These notes report only estimates from a machine-learned model of what the named methods would give, not calculations or measurements. Some random noise has been added.

For a system consisting of Ni occupying one W site in the first coordination shell of one Mo atom adsorbed on the sheet in ML WS2, the surrogate DFT-HSE06 defect-pair binding energy (all species neutral, positive for attraction) is 5.5 eV.
Using surrogate DFT-r2SCAN, we find that the segregation energy (dopant energy at the best interface site minus that inside the semiconductor) for one Ti atom in an interstitial position at the interface of YGe (CrB type) on SiGe(110) (remark: an idealized interface) is -1.30 eV.
Based on surrogate DFT-HSE06, the pair binding energy for neutral defects (isolated defects minus complex) for the Ca(Zn)–N(S) center in zinc blende ZnS (F-43m) is estimated at 1.6 eV.
For a Mo–S defect pair (Moᵢ–Sᵢ) in diamond cubic elemental silicon, we find the surrogate DFT-HSE06 binding energy Eb for neutral pair from neutral constituents (energy released on pairing) to be about 0.62 eV.
